Surrogate-model predictions

## fcc Pt(110) deposited on pyrite-type CuS₂(100)
estimated r2SCAN+rVV10 results
W_sep: 2.19 J/m^2

## rutile RuO₂(101) deposited on hexagonal BaAgP(0001)
estimated r2SCAN+rVV10 results
remark: this method failed a lab check: work of separation
W_sep: 1.06 J/m^2

## monoclinic TaAs₂(20-1) deposited on orthorhombic BaTiO₃(010)
estimated r2SCAN+rVV10 results
remark: this method failed a lab check: work of separation
W_sep: 0.98 J/m^2

## TiO2-ended SrTiO₃(001)–Os(0001) interface
estimated r2SCAN+rVV10 results
remark: this method failed a lab check: a work of adhesion's change between two substrates
W_sep: 1.71 J/m^2

## Na₂O(110)–Re(0001) interface
estimated r2SCAN+rVV10 results
remark: this method failed a lab check: a work of adhesion's change between two substrates
W_sep: 1.23 J/m^2

## WC-type MoP(10-11) deposited on cubic TaN(100)
estimated r2SCAN+rVV10 results
W_sep: 3.31 J/m^2

## cubic LuS(100) deposited on cubic Laves phase HfMo₂(100)
estimated r2SCAN+rVV10 results
W_sep: 2.86 J/m^2

## monoclinic Co₂Al₉(101) deposited on orthorhombic Cu₂GeTe₃(101)
estimated r2SCAN+rVV10 results
W_sep: 1.83 J/m^2

## orthorhombic CoB(210) deposited on tetragonal ZrSiS(001)
estimated r2SCAN+rVV10 results
W_sep: 1.13 J/m^2

## Fm-3m InTe(100) on 6H SiC(10-10)
estimated r2SCAN+rVV10 results
remark: this method failed a lab check: work of separation
W_sep: 1.94 J/m^2

## hexagonal WC(11-20) deposited on cubic BeS(100)
estimated r2SCAN+rVV10 results
remark: this method failed a lab check: work of separation
W_sep: 2.29 J/m^2

## perovskite YScO₃(100) deposited on orthorhombic Sb₂S₃(100)
estimated r2SCAN+rVV10 results
W_sep: 0.57 J/m^2